ML-r²SCAN gives the CdSe (0001)/PtGa₂ interface an interface energy of 0.61 J/m².
ML-r2SCAN+rVV10 with HSE06 band edges predicts that BaS₃ (100) [P4̄2₁m] on top of Sr₂NBr (101̄4) [R3̄m] has a valence offset (film less substrate) of -0.96 eV.
ML-r²SCAN predicts that the Sm₂PtN₂(110) surface (space group I4/mmm) has a work function of 3.07 eV.
ML-HSE06 with spin-orbit coupling where it matters gives ordered Zn₀.₅Cd₁.₅SiPdN₄ (space group P2₁/c) a mean electron effective mass of 0.60 m_e.
an ML model of a dielectric-dependent hybrid + spin-orbit coupling gives β-In0.25Ga1.75O3/β-Al1.25In0.25Ga0.5O3 on β-Al0.5Ga1.5O3(−201) (remark: this method failed a lab check) a hole barrier from the first layer into the second of 0.28 eV.
ML-r²SCAN predicts that La₂Cu₃InGa₄ (space group P4̄m2) has an estimated band gap of 0.00 eV.
ML-r2SCAN+rVV10 with HSE06 band edges gives the CoPt (001) [P4/mmm]/Ca₂SiO₄ (100) [Pnma] interface (remark: this method failed a lab check) an electron barrier of 2.20 eV.
ML-r²SCAN predicts that TmSc₃O₆ (space group P6̄c2) has a mean electron effective mass of 1.16 m_e.
ML-r²SCAN gives Er₃InN (space group Pm3̄m) a plasma energy in r2SCAN of 3.30 eV.
ML-r2SCAN+rVV10 with HSE06 band edges predicts that a missing Rb atom in RbBTe₃ (space group P4₂22) (remark: further charges may be stable) has a transition level above valence band (0/-1) of 0.21 eV.
ML-DD-RSH-CAM predicts that K at the Ba position in BaAuSF (space group Cmme) (remark: further charges may be stable) has a transition level above valence band (0/-1) of 0.06 eV.
ML-r2SCAN+rVV10 gives the BaNb(011) surface (space group Cmcm) a work function of 2.39 eV.
ML-r²SCAN gives the (001) surface of SrAcAlCO6 (space group P4/nmm) a surface energy of 1.14 J/m2.
an ML model of a dielectric-dependent hybrid + spin-orbit coupling gives the BiScO₃/La₀.₅Y₀.₅Sc₀.₅In₀.₅O₃ interface, strained to Ba₀.₅Pb₀.₅SnO₃ (001) (remark: this method failed a lab check) an electron barrier from the first layer into the second of 2.03 eV.
ML-r2SCAN+rVV10 gives a neutral Se vacancy in Zn4Te3Se (space group Pmm2) (Se-rich) a formation energy of 3.83 eV.
ML-r2SCAN and r2SCAN+rVV10 gives CaSnOSe (space group Pnma) an electronic permittivity of 7.15.
ML-r2SCAN+rVV10 gives a stack of two NbFeSe₄ monolayers (remark: this method failed a lab check) a work of separation of 0.356 J/m².
ML-HSE06 + spin-orbit coupling predicts that the AlSb/Al₀.₇₅Ga₀.₂₅As₀.₃₁₂₅Sb₀.₆₈₇₅ interface, strained to InP (001) (remark: this method failed a lab check) has a hole barrier from the first layer into the second of 0.16 eV.
ML-r²SCAN predicts that Ag₃Sn₇ (space group C2/m) has a formation energy of 0.15 eV/atom.
ML-r2SCAN+rVV10 gives the Ta₃Mo₂O(221) surface (space group P4₁32) a surface energy of 2.94 J/m2.
ML-r2SCAN+rVV10 predicts that LaCrO₃ (001) [Pnma] on a GaN (101̄0) [P6₃mc] substrate (remark: this method failed a lab check) has a work of separation of 2.02 J/m².
ML-r2SCAN+rVV10 predicts that Al₀.₅₅Ti₀.₄₅O₁.₇₂ glass (remark: a learned potential made the glass) has a formation energy of -3.25 eV/atom.
ML-HSE06 + spin-orbit coupling predicts that the Al₀.₅₆₂₅Ga₀.₄₃₇₅As₀.₃₁₂₅Sb₀.₆₈₇₅/MgS interface, strained to InAs (001) (remark: this method failed a lab check) has a hole barrier from the first layer into the second of 2.35 eV.
ML-r²SCAN gives the Ta₄₈Si₁₅As(010) surface (space group P1) a surface energy of 2.69 J/m2.
ML-r2SCAN+U predicts that Zn2CrF6 (space group P21/c) has an estimated band gap of 1.46 eV.
ML-r²SCAN predicts that CoPt on amorphous HfO2 (remark: a learned potential made the glass) has a unrelaxed work of separation of 1.79 J/m².
ML-r2SCAN with HSE06 band edges gives the CdTe (001)/AuSb₂ interface (remark: this method failed a lab check) an electron barrier of 0.52 eV.
ML-r2SCAN with HSE06 band edges predicts that the c-BN (110)/ScB₂ interface (remark: this method failed a lab check) has an electron barrier of 3.00 eV.
ML-r2SCAN+U gives MnSnSb2O8 (space group Cmmm) (remark: without LO-TO splitting) a highest zone-center phonon frequency of 760 cm-1.
ML-r²SCAN gives MgZrCoNi (space group P6̄m2) an estimated band gap of 0.00 eV.
ML-r²SCAN gives Ba₂Pt₄AgPd₃ (space group P4̄m2) a bulk modulus of 116 GPa.
ML-r²SCAN predicts that Y₁₂Be₃CoGe₂ (space group Immm) has a shear modulus of 34.9 GPa.